YIr contact on BeTe(001) by ML-r2SCAN meta-GGA → specific interface energy γ_i -0.24 J m⁻²